Learned estimates of DFT results for possibly hypothetical materials (not calculations)

β-Al0.75In0.25GaO3/β-Al0.5In0.25Ga1.25O3 heterojunction, strained to β-Al0.5In0.25Ga1.25O3 (010) by an ML model of a dielectric-dependent hybrid with spin–orbit coupling (remark: this method failed a lab check) => VBO (β-Al0.75In0.25GaO3 relative to β-Al0.5In0.25Ga1.25O3) -0.1 eV